formula; functional; remark; threshold shift [V]
amorphous SiO₂/HfO₂ gate stack with 75% Cs–25% La oxide dipole layer; ML-DFT-r2SCAN; "a learned potential made the glass; this method failed a lab check; the HfO2 is largely crystalline"; -1.866
amorphous SiO₂/HfO₂ gate stack with 75% V–25% Nb oxide dipole layer; ML-DFT-r2SCAN; "a learned potential made the glass; this method failed a lab check; the HfO2 is largely crystalline"; -0.245
amorphous SiO2/HfO2 with an oxide layer of 75% B and 25% Li; ML-DFT-r2SCAN; "a learned potential made the glass; this method failed a lab check; the HfO2 is largely crystalline"; -0.582
amorphous SiO₂/HfO₂ gate stack with 50% Mg–50% Pm oxide dipole layer; ML-DFT-r2SCAN; "a learned potential made the glass; this method failed a lab check; the HfO2 is largely crystalline"; -0.460